# Machine-learning estimates for real and hypothetical materials (not calculations)

crystal	symmetry	theory	high-frequency relative permittivity
Li₇CaFe₂F₁₅	I4₁/amd, No. 141	ML-DFT-r2SCAN	2.22